Estimates, from a fitted model

Each compound, then its ML-estimated energy gap [eV]
Ir6 O23 Pr6 Te1 | 0.27
Al₀.₃₅In₀.₆₅N | 2.2
S2 Sn1 Zn1 | 1.9
tetragonal O3 Se2 Y2 Zn2 [I4/mmm] | 2.8
Cu₀.₅₅Ga₀.₅₉Ge₀.₄₁S₂ | 2.5
As1 O1 Ru1 | 1.4
K4 Se14 Zr3 | 1.9
Fe₀.₀₆Ga₁.₉₄O₃ | 4.4
Cd1 Pt2 S4 Si1 | 1.9
Er2 S5 Sn1 | 1.5
Ba1 S4 Sc2 | 2.4
Hf1 In2 Se5 | 1.3
orthorhombic Ge1 S5 Zn3 [Pnma] | 3.1
Sm₃Mo₀.₉₂Ta₀.₀₈Cl₃O₆ | 3.1
Co1 Cs1 Ho1 Se3 | 1.2
Ba1 Co1 N2 | 0.50
BiOBr0.55I0.45 [P4/nmm] | 1.9
As6 Cu3 Mg1 O19 | 3.0
Na₃.₀₉Tl₀.₉₁MgGe₂Se₆ | 2.2
La₀.₀₁Gd₀.₉₉H₃O₃ | 5.7
Li2 S5 Sb2 | 1.6
Sr₀.₂Ca₁.₈ZnO₃ | 4.6
O5 Sn2 Te1 | 3.0
Sn₀.₆₃Al₀.₃₇O₂ | 4.3
Ge1 P2 S6 | 2.8
Zn₀.₃₂Mg₀.₆₈Ga₂O₄ | 5.0
ISbO4 | 2.9
As4 Ba1 In2 O14 | 3.5
CdSe₀.₉₈S₀.₀₂ | 1.7
Mg1 O4 Sc2 | 5.9
AgTl2Te3I | 0.9
Ho1 In1 O3 | 3.7